Estimates, from a fitted model

# ML-estimated band gap [eV]; ML-estimated point of fusion [K]; ML-estimated atomic volume [Å³ per atom]; ML-estimated bulk modulus [GPa]; ML-estimated Debye θ [K]
NbLiS2O7: 3.68 875 13.13 30.0 358
SrNbAsO2: 0.83 1802 16.63 96 336
Ba0.61La1.39FeSbO6: 1.78 1901 13.56 145 422
Sr2MnGa3S8: 3.12 1314 23.3 46.1 280
Ag0.4Cu1.6EuGeS4: 2.24 1224 20.8 62 273
Ba6Al2SiSe4S7: 3.18 1547 27.6 41.6 227
Pt0.98Ir0.02As2: 0.55 1615 17.67 213 369
Ca3.75Mg1.25B3O9F: 6.62 1763 11.56 105 551